Rough figures, taken from calculations and perturbed at random.

The ΔE$_{seg}$ (bulk reference) for the Ga_Si defect coordinated to 1 Ti and 4 Si at site 1 in plane 1 of Si/a-Ti$_{0.50}$Si$_{0.50}$ junction sample 23, according to approximate HSE06 + spin-orbit coupling, is -1.3 eV.
Density functional theory with approximate r²SCAN+rVV10 puts the energy per unit area to separate the interface into unrelaxed slabs for the Td-MoTe$_{2}$/SnS$_{2}$ monolayer junction at about 0.19 J/m2.
In approximate HSE, the (2+/+) charge transition level above the VBM associated with Hf on Si's site next to interstitial O in α-quartz SiO2 (P3221) (remark: Hf_Si–O_i(+1) is lower with its parts further apart) is about 1.3 eV.
The approximate r²SCAN with hybrid band edges prediction for the conduction band offset (barrier for electrons) of amorphous Y2Zn2O5 on 4H-SiC (remark: a learned potential made the glass; this method failed a lab check: barrier for electrons) is -1.27 eV.
At the approximate r²SCAN level, the segregation energy E$_{seg}$ from the In$_{0.5}$Ga$_{0.5}$P interior for an interfacial Zn impurity occupying the Al, Ga or In site in the In$_{0.5}$Al$_{0.5}$P-on-In$_{0.5}$Ga$_{0.5}$P(001) heterostructure (1.55×10¹⁴ atoms/cm²) is 0.04 eV.
Q: What is the approximate r²SCAN+rVV10 with HSE06 band edges barrier height for electrons going from the substrate to the film for cubic Gd$_{3}$Ga$_{5}$O$_{12}$(110) covered by cubic CdSe(110) (remark: 4f levels left out)? A: -1.95 eV.
[approximate r²SCAN] The 3D migration energy barrier E$_{m}$ for interstitial Au diffusion in bixbyite Y$_{2}$O$_{3}$ (singly negative) is 1.00 eV.
The entry for migration of the Be$_{\mathrm{Y}}$–v$_{\mathrm{Y}}$ pair in rhombohedral YOF (net charge -4) (remark: The guest and the vacancy have formal charges of one sign, so they may repel, and be kept together only by the definition; The lowest form's or the saddle's largest moves, in the smaller cell and then in HSE06, add up to over 0.8 Å, so HSE06's value is less sure) records the approximate r²SCAN E$_{m}$ in the (0 0 1) plane as about 2.70 eV.
As for migration of the Cu$_{\mathrm{Ni}}$–v$_{\mathrm{Ni}}$ pair in Ni, the energy of vacancy formation with approximate r²SCAN comes out at 2.03 eV.
What does approximate r²SCAN+rVV10 with HSE06 band edges give for the barrier height for holes going from the film to the substrate of trigonal CaZn$_{2}$As$_{2}$(10$\bar{1}$1) covered by wurtzite-stannite Cu$_{2}$MgSiSe$_{4}$(010)? about -1.4 eV.
The migration barrier ΔE$_{m}$ in all three dimensions (upper limit) that approximate r²SCAN assigns to interstitial Pd diffusion in rhombohedral YOF (net charge 0) is 1.95 eV.
Approximate HSE puts the pair binding energy (neutral defects, positive means attraction) for the N$_{\mathrm{O}}$–Cu$_{\mathrm{i}}$ complex in m-HfO$_{2}$ at about 4.24 eV.
[approximate r²SCAN] The E$_{m}$ in the (0 0 1) plane for interstitial Mg diffusion in 4H-SiC (doubly positive) is 2.28 eV.
The energy per unit area to separate the interface into unrelaxed slabs for the 1T-TaSe$_{2}$/MoTe$_{2}$ monolayer junction, according to approximate r²SCAN+rVV10, is 0.80 J/m2.
Entry for Al- or Ga-site Sn at the AlAs-on-GaAs(001) interface (1.56×10¹⁴ atoms/cm²): approximate r²SCAN segregation energy E$_{seg}$ from the GaAs interior = -0.04 eV.
As for the Au$_{\mathrm{Si}}$–Mn$_{\mathrm{i}}$ complex in Si, the pair binding energy ((Au$_{\mathrm{Si}}$–Mn$_{\mathrm{i}}$)[0] from Au$_{\mathrm{Si}}$[−] + Mn$_{\mathrm{i}}$[+], positive means attraction) with approximate HSE comes out at about 1.74 eV.
The barrier height for electrons going from the substrate to the film that approximate r²SCAN+rVV10 with HSE06 band edges assigns to monoclinic HfS$_{3}$(001) covered by cubic Rb$_{2}$Te(110) is about 1.76 eV.
For a system consisting of the Y$_{\mathrm{Al}}$–Zn$_{\mathrm{Al}}$ complex in AlN, the approximate HSE pair binding energy (E$_{F}$ at the VBM, positive means attraction) is about 0.16 eV.
